{"formula": "Mg14SnSb", "sg": "P-6m2", "xc": "ML-DFT-r2SCAN", "quasi-static Q_LSPR (−ε1/ε2) at 633 nm": 1.54}